Within ML-r2SCAN meta-GGA, Hf4 La1 Ta5 in P4/mmm, No. 123 is found to have a highest plasma frequency ω$_p$ in any direction of 5.42 eV.